Estimated by a model fitted to DFT

At the ML-predicted HSE06 level, the P_O-W_Y complex in bixbyite Y2O3 (remark: shallow levels aren't counted) shows a +3/+2 charge-state transition energy above the VBM of 1.73 eV.